* junction between YₓBi₁₋ₓScO₃ (x = 0.5) and LaAlₓIn₁₋ₓO₃ (x = 0.75), pseudomorphic on LaAl₀.₇₅In₀.₂₅O₃(001): an ML model of a dielectric-dependent hybrid + spin-orbit coupling (remark: this method failed a lab check) valence band offset of Y₀.₅Bi₀.₅ScO₃ with respect to LaAl₀.₇₅In₀.₂₅O₃ 1.1 eV
* junction between β-(AlₓGa₁₋ₓ)₂O₃ (x = 0.75) and β-AlInₓGa₁₋ₓO₃ (x = 0.5), pseudomorphic on β-Ga₂O₃(2̄01): an ML model of a dielectric-dependent hybrid + spin-orbit coupling (remark: this method failed a lab check) valence band offset of β-Al₁.₅Ga₀.₅O₃ with respect to β-AlIn₀.₅Ga₀.₅O₃ -0.6 eV
* β-Al0.75Ga1.25O3/β-In0.25Ga1.75O3 on β-Al0.25Ga1.75O3(010): an ML model of a dielectric-dependent hybrid + spin-orbit coupling (remark: this method failed a lab check) valence band offset of β-Al₀.₇₅Ga₁.₂₅O₃ with respect to β-In₀.₂₅Ga₁.₇₅O₃ 0.0 eV
* BaTi0.75Ge0.25O3/BiGaO3 on LSAT(001): an ML model of a dielectric-dependent hybrid + spin-orbit coupling (remark: this method failed a lab check) valence band offset of BaTi₀.₇₅Ge₀.₂₅O₃ with respect to BiGaO₃ -0.9 eV
* LaAlO3/La0.5Y0.5AlO3 on KTa0.5Sb0.5O3(001): an ML model of a dielectric-dependent hybrid + spin-orbit coupling (remark: this method failed a lab check) valence band offset of LaAlO₃ with respect to La₀.₅Y₀.₅AlO₃ 0.2 eV
* junction between BiScO₃ and AgTaO₃, pseudomorphic on LaInO₃(001): an ML model of a dielectric-dependent hybrid + spin-orbit coupling (remark: this method failed a lab check) valence band offset of BiScO₃ with respect to AgTaO₃ 0.1 eV
* junction between PbHfO₃ and PbZrO₃, pseudomorphic on SrTiO₃(001): an ML model of a dielectric-dependent hybrid + spin-orbit coupling (remark: this method failed a lab check) valence band offset of PbHfO₃ with respect to PbZrO₃ 0.0 eV
* junction between KTaₓSb₁₋ₓO₃ (x = 0.5) and SrₓCa₁₋ₓZrO₃ (x = 0.5), pseudomorphic on YIn₀.₂₅Lu₀.₇₅O₃(001): an ML model of a dielectric-dependent hybrid + spin-orbit coupling (remark: this method failed a lab check) valence band offset of KTa₀.₅Sb₀.₅O₃ with respect to Sr₀.₅Ca₀.₅ZrO₃ 0.0 eV
* junction between PbTiO₃ and PbSnO₃, pseudomorphic on Ba₀.₅Pb₀.₅TiO₃(001): an ML model of a dielectric-dependent hybrid + spin-orbit coupling (remark: this method failed a lab check) valence band offset of PbTiO₃ with respect to PbSnO₃ 0.6 eV
* β-AlIn0.25Ga0.75O3/β-AlGaO3 on β-In2Se3(−201): an ML model of a dielectric-dependent hybrid + spin-orbit coupling (remark: this method failed a lab check) valence band offset of β-AlIn₀.₂₅Ga₀.₇₅O₃ with respect to β-AlGaO₃ 0.0 eV
* CaZrO3/LaGa0.25Y0.75O3 on NdScO3(001): an ML model of a dielectric-dependent hybrid + spin-orbit coupling (remark: this method failed a lab check) valence band offset of CaZrO₃ with respect to LaGa₀.₂₅Y₀.₇₅O₃ -0.5 eV
* junction between Sr₀.₅Ca₀.₅Zr₀.₇₅Hf₀.₂₅O₃ and YInO₃, pseudomorphic on SrTiO₃(001): an ML model of a dielectric-dependent hybrid + spin-orbit coupling (remark: this method failed a lab check) valence band offset of Sr₀.₅Ca₀.₅Zr₀.₇₅Hf₀.₂₅O₃ with respect to YInO₃ -0.7 eV
* junction between YScO₃ and KNbₓSb₁₋ₓO₃ (x = 0.5), pseudomorphic on YScO₃(001): an ML model of a dielectric-dependent hybrid + spin-orbit coupling (remark: this method failed a lab check) valence band offset of YScO₃ with respect to KNb₀.₅Sb₀.₅O₃ 0.3 eV
* junction between K₀.₅Ag₀.₅Nb₀.₇₅Sb₀.₂₅O₃ and LaScO₃, pseudomorphic on LaLuO₃(001): an ML model of a dielectric-dependent hybrid + spin-orbit coupling (remark: this method failed a lab check) valence band offset of K₀.₅Ag₀.₅Nb₀.₇₅Sb₀.₂₅O₃ with respect to LaScO₃ 0.3 eV
* PbZrO3/AgNb0.25Sb0.75O3 on Ba0.5Pb0.5SnO3(001): an ML model of a dielectric-dependent hybrid + spin-orbit coupling (remark: this method failed a lab check) valence band offset of PbZrO₃ with respect to AgNb₀.₂₅Sb₀.₇₅O₃ 0.3 eV
* junction between PbTiO₃ and PbHfO₃, pseudomorphic on SrHf₀.₅Ti₀.₅O₃(001): an ML model of a dielectric-dependent hybrid + spin-orbit coupling (remark: this method failed a lab check) valence band offset of PbTiO₃ with respect to PbHfO₃ 0.2 eV
* junction between β-(InₓGa₁₋ₓ)₂O₃ (x = 0.25) and β-(InₓGa₁₋ₓ)₂O₃ (x = 0.125), pseudomorphic on β-Ga₂O₃(001): an ML model of a dielectric-dependent hybrid + spin-orbit coupling (remark: this method failed a lab check) valence band offset of β-In₀.₅Ga₁.₅O₃ with respect to β-In₀.₂₅Ga₁.₇₅O₃ 0.1 eV
* SrSnO3/Ba0.5Pb0.5ZrO3 on LaLuO3(001): an ML model of a dielectric-dependent hybrid + spin-orbit coupling (remark: this method failed a lab check) valence band offset of SrSnO₃ with respect to Ba₀.₅Pb₀.₅ZrO₃ -1.0 eV
* junction between K₀.₅Ag₀.₅Ta₀.₇₅Nb₀.₂₅O₃ and BaSnₓTi₁₋ₓO₃ (x = 0.25), pseudomorphic on Ba₀.₅Sr₀.₅ZrO₃(001): an ML model of a dielectric-dependent hybrid + spin-orbit coupling (remark: this method failed a lab check) valence band offset of K₀.₅Ag₀.₅Ta₀.₇₅Nb₀.₂₅O₃ with respect to BaSn₀.₂₅Ti₀.₇₅O₃ 0.2 eV
* junction between KTaₓNb₁₋ₓO₃ (x = 0.5) and KNbO₃, pseudomorphic on K₀.₅Ag₀.₅TaO₃(001): an ML model of a dielectric-dependent hybrid + spin-orbit coupling (remark: this method failed a lab check) valence band offset of KTa₀.₅Nb₀.₅O₃ with respect to KNbO₃ -0.1 eV
* junction between SrSnO₃ and PbHfO₃, pseudomorphic on Ca₀.₅Pb₀.₅Zr₀.₅Hf₀.₅O₃(001): an ML model of a dielectric-dependent hybrid + spin-orbit coupling (remark: this method failed a lab check) valence band offset of SrSnO₃ with respect to PbHfO₃ -1.4 eV
* junction between SrZrₓSn₁₋ₓO₃ (x = 0.5) and KTaO₃, pseudomorphic on BaTiO₃(001): an ML model of a dielectric-dependent hybrid + spin-orbit coupling (remark: this method failed a lab check) valence band offset of SrZr₀.₅Sn₀.₅O₃ with respect to KTaO₃ -0.5 eV
* junction between NaₓAg₁₋ₓTaO₃ (x = 0.5) and LaGaₓSc₁₋ₓO₃ (x = 0.5), pseudomorphic on PrScO₃(001): an ML model of a dielectric-dependent hybrid + spin-orbit coupling (remark: this method failed a lab check) valence band offset of Na₀.₅Ag₀.₅TaO₃ with respect to LaGa₀.₅Sc₀.₅O₃ 0.5 eV
* junction between LaₓBi₁₋ₓScO₃ (x = 0.5) and PbSnO₃, pseudomorphic on NdGaO₃(001): an ML model of a dielectric-dependent hybrid + spin-orbit coupling (remark: this method failed a lab check) valence band offset of La₀.₅Bi₀.₅ScO₃ with respect to PbSnO₃ 0.4 eV